Approximate values from a learned model for materials that may not exist

Task: estimate the ML-r2SCAN+rVV10 result for CaPb2S4Sn in #20.
Answer: electron effective mass m* 0.25 m_e

Task: estimate the ML-r2SCAN+rVV10 result for AuTe2Zn in #38.
Answer: E_f -0.2 eV atom⁻¹

Q: What does ML-r2SCAN+rVV10 give for C6H13InO3 in Pc?
A: The bulk elastic modulus is 13 GPa.

Task: estimate the ML-r2SCAN+rVV10 result for Te-Ge-Sn glass (31 at.% Ge and 11 at.% Sn, balance Te) (remark: a learned potential made the glass).
Answer: density (d) 5.6 g/cc

Q: What does ML-r²SCAN give for Pt2RaS4 in #11?
A: The bulk elastic modulus is 54 GPa.

Task: estimate the ML-r²SCAN result for the (001) surface of Ir2SrZn2 in #139.
Answer: γ_surf 1.0 J m-2

Task: estimate the ML-r²SCAN result for Co-Ti-Cr glass (12 at.% Ti and 5 at.% Cr, balance Co) (remark: a learned potential made the glass).
Answer: density (d) 8.2 g/cc

Q: What does ML-r2SCAN with HSE06 band edges give for O on As's site in AgAl3As2Se2 in P-4m2 (in the growth that favours it most) (remark: further charges may be stable)?
A: The defect formation enthalpy with the Fermi energy at midgap is 3.1 eV.

Task: estimate the ML-r2SCAN+rVV10 result for O4SSn in #2.
Answer: estimated band gap 3.7 eV

Task: estimate the ML-r²SCAN result for Ba4Cu in #87.
Answer: estimated band gap 0.0 eV

Q: What does ML-r2SCAN, quasi-harmonic to first order give for B2NiO16 in #8?
A: The r2SCAN-calculated average linear thermal expansivity at T = 300 K is 28 ppm/°C.

Task: estimate the ML-r2SCAN+rVV10 with HSE06 band edges result for Fm-3m KF(100) on Cmcm Sr2Ta2O7(010).
Answer: valence band offset (film relative to the substrate) -1.7 eV

Q: What does ML-r2SCAN+rVV10 give for Si0.06C0.892N0.048:H glass (17 at.% H, 2.751 g/cm3) (remark: a learned potential made the glass)?
A: The ΔEf is 0.4 eV atom⁻¹.

Q: What does ML-r²SCAN give for Co-B-Si-Ti glass (12 at.% B, 5 at.% Si and 1 at.% Ti, balance Co) (remark: a learned potential made the glass)?
A: The density (d) is 8.3 g/cc.

Q: What does ML-r²SCAN give for the neutral v_{Mn} defect in La4MnOTe6 in #186 (Mn-rich)?
A: The energy of formation is 1.6 eV.

Q: What does ML-r2SCAN+rVV10 give for a bilayer of SbCl2 (remark: this method failed a lab check)?
A: The reversible work of separation per unit interface area is 0.20 J m-2.